At room temperature, As1 Pt1 Y1 has an ML-estimated heat conductivity of 0.213 W/(cm K). The ML-estimated volume per atom of Ba1 Br1 C5 Cl1 N1 O4 at room temperature is 17.37 Å^3. Al1 Ge2 H1 O6 has an ML-estimated bulk modulus K of 103 gigapascals. Na0.99K0.01Si sample notes — ML-estimated band gap should be 1.19 eV.